Surrogate-model predictions

Fm-3m ErAs(100) on Fm-3m Li2O(111) by ML-r2SCAN+rVV10 (remark: this method failed a lab check: work of separation) → work of separation 0.55 J m⁻²